# ML estimates for materials that may not exist (not simulated directly)

At the ML-HSE06+SOC level, a MgSe0.5S0.5/MgSe0.625S0.375 heterostructure grown on InP(001) (remark: this method failed a lab check) shows a band offset VBM(MgS0.5Se0.5) − VBM(MgS0.375Se0.625) of -0.06 eV.
At the ML-HSE06+SOC level, an In0.9375Ga0.0625As0.875Sb0.125/Al0.5Ga0.5As0.125Sb0.875 heterostructure grown on In0.3125Ga0.6875Sb(001) (remark: this method failed a lab check) shows a band offset VBM(In0.9375Ga0.0625As0.875Sb0.125) − VBM(Al0.5Ga0.5As0.125Sb0.875) of -0.19 eV.